Surrogate-model predictions

When BiTi8O7(010) on top of Rh(111) is calculated with estimated r2SCAN+rVV10, the work of separation (WoS) is 3.75 J m⁻².
When NbIr3(100) on top of tetragonal ZrO2(001) is calculated with estimated r2SCAN+rVV10 (remark: this method failed a lab check: work of separation), the work of separation (WoS) is 2.68 J m⁻².
When SrIn2P2(0001) on top of c-BN(110) is calculated with estimated r2SCAN+rVV10, the work of separation (WoS) is 0.96 J m⁻².
When Cmcm FeAl6(111) on Aea2 Si2CN4(100) is calculated with estimated r2SCAN+rVV10 (remark: this method failed a lab check: work of separation), the work of separation (WoS) is 1.52 J m⁻².
When YbHg(110) on top of Hf3Ge(100) is calculated with estimated r2SCAN+rVV10, the work of separation (WoS) is 2.43 J m⁻².
We ran estimated r2SCAN+rVV10 on NaI(110) on top of BaSb2O6(10-11) and found that its work of separation (WoS) is 0.47 J m⁻².
We ran estimated r2SCAN+rVV10 on ScB2(11-20) on top of Nb5N6(10-12) and found that its work of separation (WoS) is 3.27 J m⁻².
When BaMoO3(110) on top of BiScO3(010) is calculated with estimated r2SCAN+rVV10 (remark: this method failed a lab check: work of separation), the work of separation (WoS) is 2.28 J m⁻².
We ran estimated r2SCAN+rVV10 on Pnma PdSi(111) on R-3m Ti5Al2C3(0001) and found that its work of separation (WoS) is 4.42 J m⁻².
We ran estimated r2SCAN+rVV10 on Ti2GaC(0001) on top of Ti3AlN(110) and found that its work of separation (WoS) is 3.8 J m⁻².
We ran estimated r2SCAN+rVV10 on CoSi2(110) on top of La4Ti3O12(10-14) (remark: this method failed a lab check: work of separation) and found that its work of separation (WoS) is 1.06 J m⁻².
When SnF3(100) on top of Cu2O(110) is calculated with estimated r2SCAN+rVV10, the work of separation (WoS) is 0.54 J m⁻².
We ran estimated r2SCAN+rVV10 on VRh3(110) on top of Nb3Pt(110) and found that its work of separation (WoS) is 5.76 J m⁻².
When Cmcm Hf3AlN(010) on P21/c Ca3WO6(010) is calculated with estimated r2SCAN+rVV10 (remark: this method failed a lab check: work of separation), the work of separation (WoS) is 2.69 J m⁻².
When Fe(110) on top of Rh2O3(001) is calculated with estimated r2SCAN+rVV10 (remark: this method failed a lab check: work of separation), the work of separation (WoS) is 4.12 J m⁻².
We ran estimated r2SCAN+rVV10 on Cr(110) on top of RuB2(001) and found that its work of separation (WoS) is 3.96 J m⁻².